Estimated by a model fitted to DFT

hexagonal Co(10-11) deposited on tetragonal TaBO4(110) by estimated r²SCAN+rVV10 (remark: this method failed a lab check: work of separation) → W_sep 1.4 J m⁻²
Im-3m Mo(100) on R-3c Ti2O3(11-20) by estimated r²SCAN+rVV10 → W_sep 2.9 J m⁻²
Sr-terminated SrZrO3(010)/Ta(110) interface by estimated r²SCAN+rVV10 (remark: this method failed a lab check: a work of adhesion's change between two substrates) → W_sep 1.4 J m⁻²
rhombohedral RbSmS2(0001) deposited on rhombohedral NaYS2(0001) by estimated r²SCAN+rVV10 → W_sep 1.2 J m⁻²
La(001) on Nb2C(01−12) (anti-CdI2 structure) by estimated r²SCAN+rVV10 (remark: this method has passed no lab check, and failed one on pairs that react) → W_sep 2.7 J m⁻²
trigonal Ag2F(01-11) deposited on triclinic Te3SeO8(001) by estimated r²SCAN+rVV10 (remark: this method failed a lab check: work of separation) → W_sep 0.5 J m⁻²
Fm-3m TiC(100) on P63cm YInO3(10-10) by estimated r²SCAN+rVV10 (remark: this method failed a lab check: work of separation) → W_sep 1.2 J m⁻²
cubic Al(100) deposited on rhombohedral RbPrSe2(10-11) by estimated r²SCAN+rVV10 (remark: this method failed a lab check: work of separation) → W_sep 0.4 J m⁻²
hexagonal InN(0001)A deposited on rhombohedral RbYS2(0001) by estimated r²SCAN+rVV10 → W_sep 0.3 J m⁻²
hexagonal Ru(10-10) deposited on cubic K(110) by estimated r²SCAN+rVV10 → W_sep 1.4 J m⁻²
trigonal MgBe2N2(0001) deposited on monoclinic NiPS3(001) by estimated r²SCAN+rVV10 → W_sep 0.4 J m⁻²
cubic GaSb(110) deposited on rhombohedral BaSnF6(11-20) by estimated r²SCAN+rVV10 → W_sep 0.2 J m⁻²
cubic Li2S(111) deposited on tetragonal Ba2OTe(001) by estimated r²SCAN+rVV10 → W_sep 0.3 J m⁻²
cubic HfRu(111) deposited on hexagonal BaAgP(11-20) by estimated r²SCAN+rVV10 (remark: this method failed a lab check: work of separation) → W_sep 2.5 J m⁻²
P63/mmc PtSn(10-10) on P4/nmm ZrS(001) by estimated r²SCAN+rVV10 → W_sep 0.7 J m⁻²
tetragonal Ta5Si3(110) deposited on cubic LaH2(111) by estimated r²SCAN+rVV10 → W_sep 2.4 J m⁻²
hexagonal WC(11-20) deposited on rhombohedral NiS(11-20) by estimated r²SCAN+rVV10 → W_sep 2.8 J m⁻²
Fm-3m Li3Sb(100) on Fm-3m Mg2Sn(110) by estimated r²SCAN+rVV10 → W_sep 1.1 J m⁻²
P63/mmc Ta4AlC3(0001) on Cmcm HfTe5(010) by estimated r²SCAN+rVV10 → W_sep 2 J m⁻²
cubic ScAl3(110) deposited on cubic Mg2Sn(110) by estimated r²SCAN+rVV10 (remark: this method failed a lab check: work of separation) → W_sep 1.4 J m⁻²
cubic HoRh(111) deposited on trigonal Sb2Te(0001) by estimated r²SCAN+rVV10 → W_sep 2.4 J m⁻²
Fd-3m LaRu2(111) on P63/mmc Li3P(0001) by estimated r²SCAN+rVV10 (remark: this method failed a lab check: work of separation) → W_sep 1.7 J m⁻²
cubic Fe(110) deposited on orthorhombic Ag5SbS4(110) by estimated r²SCAN+rVV10 (remark: this method failed a lab check: work of separation) → W_sep 2.4 J m⁻²
Fd-3m ScNi2(100) on P-3m1 CaZn2As2(0001) by estimated r²SCAN+rVV10 (remark: this method failed a lab check: work of separation) → W_sep 2.4 J m⁻²
cubic TiRu(100) deposited on cubic Nb3Al2C(100) by estimated r²SCAN+rVV10 → W_sep 5 J m⁻²
cubic Na(110) deposited on cubic LaMg3(110) by estimated r²SCAN+rVV10 → W_sep 0.8 J m⁻²
cubic FeRh(100) deposited on orthorhombic Ba5Sb4(100) by estimated r²SCAN+rVV10 (remark: this method failed a lab check: work of separation) → W_sep 1.9 J m⁻²
PbWO4(101)/Sr(111) interface by estimated r²SCAN+rVV10 (remark: this method failed a lab check: a work of adhesion's change between two substrates) → W_sep 1 J m⁻²
hexagonal Ti2AlC(0001) deposited on monoclinic Ta6S(10-1) by estimated r²SCAN+rVV10 → W_sep 4 J m⁻²
monoclinic CaGa4O7(110) deposited on orthorhombic RuP2(010) by estimated r²SCAN+rVV10 → W_sep 1.8 J m⁻²
Pb(001) on B-ended Mo2B(001) (CuAl2 structure) by estimated r²SCAN+rVV10 (remark: this method has passed no lab check, and failed one on pairs that react) → W_sep 1.6 J m⁻²
hexagonal Mg(10-11) deposited on orthorhombic TaB(010) by estimated r²SCAN+rVV10 → W_sep 3.3 J m⁻²